Estimates, from a fitted model

For each compound: ML-estimated volume per atom [Å³ per atom]; ML-estimated nanoindentation hardness [HV]; ML-estimated room-temperature thermal conductivity [W/(m K)]
Ag3BiCa2O6 | 15.75 386 2.80
Ge2K2O12S3 | 13.71 389 3.12
AlFO4Te | 11.58 849 6.4
B5LiO9Pb | 10.27 676 2.51
H9C2Te8N5Br2 | 18.93 116 1.30
BiMnNO | 14.58 397 3.55
MgPd3Sm | 17.79 386 33.1
AlLiRb2Sn2 | 33.7 166 0.84
NaO9Rb3Ru2 | 17.14 285 1.37
AgRbS | 27.3 61 0.81
Al3F12KNa2 | 12.38 285 3.31
K6V3Ag7Hg2S16 | 24.3 139 0.469
InOPSr | 21.8 482 4.11
CdGe2Yb2 | 22.1 367 9.8
Pr2Se7Si2 | 26.0 248 0.76
BrCo3FO6Zn | 12.78 548 2.20
CuHO5VZn | 10.82 551 2.16
HLi3MgO8V2 | 10.52 537 2.56
AlO8PSe2 | 12.67 551 2.43
AlZnPSe | 21.4 462 10.8
BNZn | 10.82 1055 14.8
Ba17Dy16Ni8Pt4S57 | 23.7 304 1.00
LiMg2O3Rb | 13.06 505 2.48
Cs3Bi0.67Sb1.33Br9 | 38.3 58 0.256